Predictions of a model fitted to DFT.

With ML-r2SCAN, we obtain for TlBiS2 [C2/c] (at 300 K) a lattice thermal conductivity without isotope scattering of 0.66 W m⁻¹ K⁻¹.

Calculations on Ti5N2As [I4/mcm] with ML-r2SCAN yield a predicted energy gap of 0.00 eV.